Rough figures, taken from calculations and perturbed at random

- baddeleyite-type HfO2, (Sc_{Hf} + Mg_{Hf}) complex: approximate HSE06 (-/3-) defect level above the top of the valence band 1.97 eV